Estimates, from a fitted model

# ML-estimated unit-cell parameter a [ångströms]; ML-estimated bulk modulus [GPa]; ML-estimated thermal conductivity λ [W/(m K)]
Sc2Cd3O6 (R-3c, no. 167) is 4.07 144 3.90
SnGaSrF (P3m1, no. 156) is 4.24 51 5.6
CuScSe2 (P3m1, no. 156) is 4.01 65 2.24
CeAs2Pd (P4/nmm, no. 129) is 4.21 90 7.7
Ca3Si3.8P0.2 (P42/mnm, no. 136) is 9.9 60 6.7
Gd4CGa12 (Im-3m, no. 229) is 7.5 83 15.8
NdH0.92P1.9Sb0.1 (P63/mmc, no. 194) is 5.27 66 2.53
SnHfSr2O6 (Fm-3m, no. 225) is 6.8 162 4.22
AlRhFeTa (Fm-3m, no. 225) is 6.06 219 16.4
Mn4CoSiB2 (I4/mcm, no. 140) is 5.36 168 11.6
InNb5Sb2 (I4/mcm, no. 140) is 9.2 151 9.1
Zr5Sn3N (P63/mcm) is 8.4 128 7.8
Au4CsF13 (I4/m, no. 87) is 9.4 19.4 1.00
TaTeSe (P-3m1) is 3.52 44.1 6.8
Sm2C3N6 (R-3c) is 8.6 83 3.90
Ni2Co21O6 (Fm-3m, no. 225) is 5.94 178 13.5
PrTeBrO3 (P4/nmm, no. 129) is 5.52 49.2 1.22
AgTiS2 (P-3m1, no. 164) is 3.50 76 0.94
ZnSrSbF (P4/nmm, no. 129) is 4.31 51 1.61
MnTmPO (P4/nmm, no. 129) is 3.86 89 4.18
Gd2TmNbO7 (Fd-3m) is 9.1 146 0.96
Mn3V1.6Rh0.4Si3O12 (Ia-3d, no. 230) is 11.6 151 3.17
B0.67C0.35N0.65 (F-43m, no. 216) is 3.67 372 428
Ba0.6Li3Ca0.4MnN3 (R-3, no. 148) is 6.05 75 3.09
Au3Re7 (P63/mmc, no. 194) is 2.96 283 35.8
Ce3TeO6Br3 (P63/m, no. 176) is 8.3 70 1.74
K0.4Na0.6NbO3 (R3c, no. 161) is 5.68 121 2.66
Ru4GaY (P6/mmm, no. 191) is 5.34 191 11.6
LaIr2ClO4 (P4/mmm) is 4.51 102 4.69
V2InGe2 (P4/mbm, no. 127) is 6.02 114 3.38
CoFeCl6 (P-31c, no. 163) is 6.02 19.5 1.64
NiMgKF6 (P-31c, no. 163) is 5.89 44.6 2.65